# Learned estimates of DFT results for real and hypothetical materials (not first-principles results)

We ran ML-HSE on Li4Zr3O8 (P2/c) and found that its high-frequency dielectric constant is 3.59.

We ran ML-r2SCAN with HSE06 band edges on In on Ti's site in Ca3Ti2O7 (Cmc21) (remark: further charges may be stable) and found that its transition level ε(-1/0) measured from the VBM is 0.89 eV.

When the Ca-Y-Sr compound Ca3Y4Sr8 (No. 12) is calculated with ML-r²SCAN, the K0 is 17.0 GPa.

We ran ML-r2SCAN, from the Fermi surface on Ca9Nb2Ge3Au20 (P1) and found that its mean plasma frequency is 2.52 eV.

We ran ML-r2SCAN+rVV10 on CH8BNaN2O (No. 15) and found that its valence-band hole effective mass is 10.2 m₀.

When the Sr(Cs) defect in CsOH·3H2O (No. 14) is calculated with ML-DD-RSH-CAM (remark: further charges may be stable), the transition level ε(-1/0) measured from the VBM is 8.91 eV.

We ran an ML model of a dielectric-dependent hybrid+SOC on the interface of BaTiO3 with BaHfxTi1−xO3 (x = 0.75) on a (001) YLuO3 substrate (remark: this method failed a lab check) and found that its hole barrier from BaTiO3 into BaHf0.75Ti0.25O3 is 0.56 eV.

We ran ML-r2SCAN+rVV10 on the (10-10) surface plane of SrNi2Ge (strontium nickel germanide) (No. 194) and found that its vacuum work function is 3.62 eV.

When Zn(0001)/ZnTiO3(10−14) is calculated with ML-r2SCAN+rVV10 with HSE06 band edges, the n-type Schottky barrier is 0.90 eV.

When P2I7 (P-1) is calculated with ML-HSE, the predicted VBM–CBM gap is 2.22 eV.

When the (110) surface of ThSi2 (Cmce) is calculated with ML-r²SCAN, the vacuum work function is 3.86 eV.

We ran ML-GW (G₀W₀@r2SCAN) on AgOF (No. 2) and found that its predicted VBM–CBM gap is 2.23 eV.

We ran ML-r2SCAN on a learned potential's paths on strontium vacancy migration in Sr16Si17N34 (No. 216) (path: the easiest) and found that its diffusion energy barrier is 1.94 eV.

When Ga4V2O11 (gallium vanadium oxide) (No. 14) is calculated with ML-r²SCAN (remark: without LO-TO splitting), the highest optical phonon frequency at Γ is 1037 1/cm.

When the crystalline W3Rh–amorphous HfO2 interface is calculated with ML-r²SCAN (remark: a learned potential made the glass), the unrelaxed W_sep is 2.88 J m⁻².

When amorphous Si97Al3 oxynitride with 16% N is calculated with ML-r2SCAN+rVV10 (remark: a learned potential made the glass), the mass density (ρ) is 2.39 g/cm^3.